Estimated by a model fitted to DFT

crystal, space group, case, method, result
wurtzite GaN, -, Ge on Ga's site next to interstitial Fe, ML-estimated HSE06, binding energy when E_F lies at the conduction band's bottom 0.02 eV
monoclinic HfO2, P21/c, Zr-on-Hf substitution and Ag substituting for Hf side by side, ML-estimated HSE06, binding energy (positive if they attract) (Fermi level at the conduction band's bottom) -0.01 eV
α-Al2O3, -, substitutional Ga on the Al site and As on the Al sublattice on neighbouring sites, ML-HSE06, equilibrium binding energy at mid-gap -0.01 eV